Values estimated by a neural network for known or invented materials (not calculations).

When PbGe2O4 [Cm] is calculated with ML-r²SCAN, the clamped-ion permittivity ε∞ computed with the r2SCAN functional is 4.7.